Rough figures, taken from calculations and perturbed at random

At the approximate r2SCAN level, the -1 state of interstitial H atoms in HfZrO4 in Pc (ordered ferroelectric) shows an energy barrier for diffusion (excluding formation) (along [0 0 1]) of 0.49 eV. According to approximate HSE06, diffusing F interstitials, q = -1 in ZrO2 in P21/c (monoclinic) (remark: The lowest form's or the saddle's largest moves, in the smaller cell and then in HSE06, add up to over 0.8 Å, so HSE06's value is less sure) has an energy barrier for diffusion (excluding formation) (within the (1 0 0) plane) of 1.16 eV. According to approximate r2SCAN, Ge(i)(+2) in GaN (wurtzite) has a rate-limiting migration barrier (within the (0 0 1) plane) of 0.74 eV. According to approximate r2SCAN, Sn_Ti bound to a nearest-neighbour Ti vacancy in hcp Ti has a rate-limiting migration barrier (within the (0 0 1) plane) of 0.37 eV. At the approximate r2SCAN level, As_Te + V_Te complex in the +1 charge state in zinc-blende ZnTe shows a kinetic barrier to long-range diffusion (in all three dimensions) of 1.74 eV. According to approximate HSE06, Mg_i in charge state +2 in BeO in P63mc (wurtzite) (remark: In r2SCAN a form with the displaced host atom further from the guest, or the host further rearranged, lies up to 0.2 eV below the lowest compact form) has a rate-limiting migration barrier (within the (0 0 1) plane) of 1.18 eV. At the approximate r2SCAN level, Ga_B bound to a nearest-neighbour B vacancy carrying total charge -3 in BN in F-43m (zinc-blende) shows a migration barrier (in all three dimensions) of 3.11 eV. At the approximate r2SCAN level, Ag_i in the +1 charge state in Al2O3 (θ-phase) (remark: The lowest form's or the saddle's largest moves, in the smaller cell and then in HSE06, add up to over 0.8 Å, so HSE06's value is less sure) shows an activation energy for migration (along [0 1 0]) of 0.44 eV.